Learned estimates of DFT results for known or invented materials

[ML-r²SCAN] Ni9IrSc2 (P4/mmm): interband ε_2 at 2 eV = 26.7
[ML-r2SCAN shifted to the HSE06 gap] GaB12C2 (Cm): linear absorption coefficient (direct transitions, 589 nm) = 6.6 per μm
[ML-HSE] Ni5CuNa3O10 (C2): estimated lowest direct bandgap = 2.04 eV
[ML-r²SCAN] Rh5PdZrLa2 (C2/c): interband ε_2 at 5 eV = 10.2